## CaZn₃Sn₄O₁₂ in Im3̄, no. 204
ML-DFT-r2SCAN results
hole density of states mass: 8.5 m_e

## LiCrP₂S₆ in C2/c, no. 15
ML-r2SCAN+rVV10 results
hole density of states mass: 4.3 m_e

## MoHKN₂ in P2₁2₁2₁, no. 19
ML-r2SCAN+rVV10 results
hole density of states mass: 4.9 m_e

## SrScGaSe₄ in Cccm, no. 66
ML-DFT-r2SCAN results
hole density of states mass: 0.97 m_e